Surrogate-model predictions

Formula; Space group; Case; Functional; Result
diamond; -; Cr atom at an interstitial site, q = 0; ML-predicted r2SCAN; activation energy for migration 2.87 eV
NiSi2; -; W_Si bound to a nearest-neighbour Si vacancy, fluorite-type; ML-estimated r2SCAN; long-range migration barrier 2.13 eV
ZnSe; F-43m; S hopping via vacancies, zinc-blende, on Se's site, paired with a vacancy of Se, charge +1; estimated HSE06; activation energy for migration 1.94 eV
hcp Ru; -; Cu(Ru) diffusing via V(Ru); ML-estimated r2SCAN; migration enthalpy 2.08 eV